- Au3Ca3Ge2Si (#189): ML-r²SCAN lowest volume plasmon energy Ep 13.1 eV
- Sc4Ta3Y (#47): ML-r²SCAN lowest volume plasmon energy Ep 14.6 eV
- Ag7Ge12Au (P-4c2): ML-r²SCAN lowest volume plasmon energy Ep 14.0 eV
- As3BaHfMg (#11): ML-r²SCAN+rVV10 lowest volume plasmon energy Ep 14.2 eV
- Ce3NbPaRb4S9Se2 (#59): ML-r²SCAN+rVV10 lowest volume plasmon energy Ep 8.9 eV
- Sr2Ca8Zn5Cu3 (P21/m): ML-r²SCAN lowest volume plasmon energy Ep 9.8 eV
- GaN4Sr3 (#221): ML-r²SCAN lowest volume plasmon energy Ep 1.4 eV
- Ca4Pd5Bi (Pmmm): ML-r²SCAN lowest volume plasmon energy Ep 10.1 eV
- C2Ti3 (#70): ML-r²SCAN lowest volume plasmon energy Ep 17.1 eV
- La2Ni3Zn5 (#115): ML-r²SCAN lowest volume plasmon energy Ep 12.6 eV
- Pd2SnGe (P21/m): ML-r²SCAN lowest volume plasmon energy Ep 15.5 eV
- CaZr4Al2C3 (P-3m1): ML-r²SCAN lowest volume plasmon energy Ep 15.3 eV
- Al9Au3Pt8Si2Sn24 (#99): ML-r²SCAN lowest volume plasmon energy Ep 15.1 eV
- La2PdSn6 (Amm2): ML-r²SCAN lowest volume plasmon energy Ep 13.0 eV
- BiSn2Te (#65): ML-r²SCAN+rVV10 lowest volume plasmon energy Ep 13.8 eV
- Rh3Sb4Sr2V (#115): ML-r²SCAN+rVV10 lowest volume plasmon energy Ep 14.7 eV
- Au2Co3Ga (#71): ML-r²SCAN lowest volume plasmon energy Ep 14.7 eV
- Ba2Ga6Si3Ni (R-3): ML-r²SCAN lowest volume plasmon energy Ep 12.9 eV
- WFe2B3 (Cmcm): ML-r²SCAN lowest volume plasmon energy Ep 23.7 eV
- Sc2Hf2V3 (C2/m): ML-r²SCAN lowest volume plasmon energy Ep 14.2 eV
- AgMgSc2 (#99): ML-r²SCAN lowest volume plasmon energy Ep 11.7 eV
- Co7Ir (#225): ML-r²SCAN lowest volume plasmon energy Ep 17.2 eV
- CoY2Zn (#71): ML-r²SCAN lowest volume plasmon energy Ep 12.8 eV
- Y2CS2 (P-3m1): ML-r²SCAN+rVV10 lowest volume plasmon energy Ep 4.9 eV